Surrogate-model predictions

{"compound": "Zr(0001) on LaAlO3(10−10) (rhombohedral perovskite structure)", "method": "surrogate r²SCAN+rVV10", "remark": "this method failed a lab check: a work of adhesion's change between two substrates", "interfacial work of separation [J/m²]": 2.5}
{"compound": "cubic FeRh (100) deposited on 1T-PdTe2 (0001)", "method": "surrogate r²SCAN+rVV10", "interfacial work of separation [J/m²]": 2.4}
{"compound": "CrB-type TaB (010) deposited on orthorhombic Ir2Si (001)", "method": "surrogate r²SCAN+rVV10", "interfacial work of separation [J/m²]": 5.6}
{"compound": "P4/mmm MnPt(101) on C2/c CaAl4O7(100)", "method": "surrogate r²SCAN+rVV10", "remark": "this method failed a lab check: work of separation", "interfacial work of separation [J/m²]": 0.9}
{"compound": "tetragonal Zr5Te4 (110) deposited on TiSi2 (111) [Fddd]", "method": "surrogate r²SCAN+rVV10", "interfacial work of separation [J/m²]": 1.1}
{"compound": "P6/mmm LaZn5(10-10) on P63mc ZnO(11-20)", "method": "surrogate r²SCAN+rVV10", "remark": "this method failed a lab check: work of separation", "interfacial work of separation [J/m²]": 1.9}
{"compound": "Hf(0001) on C-ended WC(0001) (tungsten carbide structure)", "method": "surrogate r²SCAN+rVV10", "remark": "this method has passed no lab check, and failed one on pairs that react", "interfacial work of separation [J/m²]": 8.1}
{"compound": "Im-3m Ta(100) on Fd-3m Ge(100)", "method": "surrogate r²SCAN+rVV10", "remark": "this method failed a lab check: work of separation", "interfacial work of separation [J/m²]": 3.4}
{"compound": "cubic MgAl2O4 (100) deposited on tetragonal CaHI (001)", "method": "surrogate r²SCAN+rVV10", "interfacial work of separation [J/m²]": 0.4}
{"compound": "cubic YH2 (110) deposited on orthorhombic Ti3B4 (001)", "method": "surrogate r²SCAN+rVV10", "interfacial work of separation [J/m²]": 1.8}
{"compound": "trigonal SrMg2Sb2 (0001) deposited on tetragonal AlGaAs2 (100) [zincblende (110)]", "method": "surrogate r²SCAN+rVV10", "interfacial work of separation [J/m²]": 0.8}
{"compound": "tetragonal PrOI (001) deposited on cubic SrTiO3 (100)", "method": "surrogate r²SCAN+rVV10", "interfacial work of separation [J/m²]": 0.3}
{"compound": "Pm-3m LiTl(110) on P213 OsSi(100)", "method": "surrogate r²SCAN+rVV10", "remark": "this method failed a lab check: work of separation", "interfacial work of separation [J/m²]": 2.4}
{"compound": "β-ThCl4 (101) deposited on rhombohedral RbDyO2 (10-11)", "method": "surrogate r²SCAN+rVV10", "interfacial work of separation [J/m²]": 0.6}
{"compound": "tetragonal Nb3Si (110) deposited on hexagonal PdTe (10-10)", "method": "surrogate r²SCAN+rVV10", "interfacial work of separation [J/m²]": 3.1}
{"compound": "monoclinic HfTe3 (001) deposited on L12 CuAu3 (110)", "method": "surrogate r²SCAN+rVV10", "interfacial work of separation [J/m²]": 1.3}
{"compound": "cubic Fe3O4 (100) deposited on orthorhombic SiSe2 (110)", "method": "surrogate r²SCAN+rVV10", "remark": "this method failed a lab check: work of separation", "interfacial work of separation [J/m²]": 0.4}
{"compound": "Cmcm TiSi2(001) on Fm-3m Co(111)", "method": "surrogate r²SCAN+rVV10", "interfacial work of separation [J/m²]": 4}
{"compound": "orthorhombic CoB (110) deposited on orthorhombic InSbS3 (001)", "method": "surrogate r²SCAN+rVV10", "remark": "this method failed a lab check: work of separation", "interfacial work of separation [J/m²]": 1.5}
{"compound": "orthorhombic TiSi (001) deposited on hexagonal NbSe2 (0001)", "method": "surrogate r²SCAN+rVV10", "interfacial work of separation [J/m²]": 1.2}
{"compound": "tetragonal BaTe3 (100) deposited on tetragonal Ba2ZnN2 (101)", "method": "surrogate r²SCAN+rVV10", "interfacial work of separation [J/m²]": 0.4}
{"compound": "WC-type ZrTe (10-11) deposited on rosiaite-type PbSb2O6 (10-11)", "method": "surrogate r²SCAN+rVV10", "remark": "this method failed a lab check: work of separation", "interfacial work of separation [J/m²]": 3.4}
{"compound": "Zr(0001) on W2C(101) (ζ-Fe2N structure)", "method": "surrogate r²SCAN+rVV10", "remark": "this method has passed no lab check, and failed one on pairs that react", "interfacial work of separation [J/m²]": 4.8}
{"compound": "film of V (110) on Ta-terminated tungsten carbide-structured TaN (10−12)", "method": "surrogate r²SCAN+rVV10", "remark": "this method has passed no lab check, and failed one on pairs that react", "interfacial work of separation [J/m²]": 4.3}
{"compound": "tetragonal FePt (001) deposited on tetragonal HfSiS (001)", "method": "surrogate r²SCAN+rVV10", "interfacial work of separation [J/m²]": 2.1}
{"compound": "rock-salt NdSb (100) deposited on cubic ScAl3 (100)", "method": "surrogate r²SCAN+rVV10", "interfacial work of separation [J/m²]": 1.3}
{"compound": "rhombohedral TlBiTe2 (0001) deposited on rhombohedral RbTbS2 (0001)", "method": "surrogate r²SCAN+rVV10", "interfacial work of separation [J/m²]": 0.4}
{"compound": "trigonal NiTe2 (0001) deposited on fcc Pd (111)", "method": "surrogate r²SCAN+rVV10", "interfacial work of separation [J/m²]": 2.3}
{"compound": "orthorhombic Ir3Si4 (100) deposited on monoclinic ZrSe3 (001)", "method": "surrogate r²SCAN+rVV10", "remark": "this method failed a lab check: work of separation", "interfacial work of separation [J/m²]": 1.1}
{"compound": "tetragonal WB (001) deposited on tetragonal Zr2Si (001)", "method": "surrogate r²SCAN+rVV10", "interfacial work of separation [J/m²]": 4.4}
{"compound": "Td-WTe2 (001) deposited on orthorhombic FeAl6 (100)", "method": "surrogate r²SCAN+rVV10", "interfacial work of separation [J/m²]": 0.7}
{"compound": "tetragonal ZrSiS (001) deposited on orthorhombic Sb2S3 (100)", "method": "surrogate r²SCAN+rVV10", "remark": "this method failed a lab check: work of separation", "interfacial work of separation [J/m²]": 0.3}